Neural-network predictions for known or invented materials:

Formula	Symmetry	Functional	Shear modulus [GPa]
LaAuGa	P-6m2	ML-r²SCAN	30.8
HoPtSi	Pnma	ML-r²SCAN	71
LiCdAlF6	Pmm2	ML-r²SCAN+rVV10	35.3
Mn2TiGeSe6	R3	ML-r²SCAN	24.7
Ag4PbS3N2	P4_32_12	ML-r²SCAN+rVV10	14.2
Si6Sn2Te3Se9	P3_2	ML-r²SCAN+rVV10	10.5
NaCeS2	R-3m	ML-r²SCAN	27.5
W2CoNiP4	P-3m1	ML-r²SCAN	128